Estimates from a network trained on simulations for real and hypothetical materials (not first-principles results).

With ML-DFT (r2SCAN), we obtain for Co₃NiPd₂ [P4mm, no. 99] a modulus of rigidity (G) of 78 GPa. With ML-r2SCANh, we obtain for perovskite lanthanum tungsten nitride an ε∞ of 10.3. With an ML model of the study of a defect (r2SCAN, against HSE06's band edges), we obtain for Bi-site Cr (CrBi) in Bi₂MoO₆ [Aea2, no. 41] (remark: further charges may be stable) a defect formation energy at mid-gap under the most favorable growth conditions of 1.22 eV. Calculations on Cr on Dy's site in Dy2O3 [Ia-3] with ML-r2SCAN with HSE06 band edges (remark: further charges may be stable; 4f levels left out) yield a (+1/0) donor level above the valence band of 1.68 eV. With ML-r2SCAN+rVV10, we obtain for AgCaLaSe₃ [Pnma, no. 62] an isotope-pure κph at T = 300 K, averaged over directions (BTE, r2SCAN) of 1.14 W/(m K). Calculations on cubic Sr₃SnO(100) on cubic Mg₃NF₃(100) with ML-r2SCAN+rVV10 with HSE06 band edges (remark: this method failed a lab check) yield an n-type Schottky barrier of 2.01 eV. Calculations on amorphous silicon scandium magnesium oxide (Sc/(Si+Sc+Mg) = 0.24, Mg/(Si+Sc+Mg) = 0.04) with an ML model of a learned potential yield a mass density ρm of 2.50 g/cc. Calculations on amorphous lanthanum silicon aluminum oxide (Si/(La+Si+Al) = 0.34, Al/(La+Si+Al) = 0.11) with an ML model of a learned potential yield a mass density ρm of 4.84 g/cc.